ML estimates for real and hypothetical materials.

ML-r2SCAN predicts that crystalline AlPd/amorphous ZrO2 (remark: a learned potential made the glass) has a work of separation with slabs frozen at the interface geometry of 1.9 J/m².